Compound	Symmetry	Theory	Threshold energy for direct absorption of 10 per micrometer [eV]
sodium thallium bismuth bromide (Na$_2$TlBiBr$_6$)	#146	ML-r2SCAN+rVV10 shifted to the HSE06 gap	3.8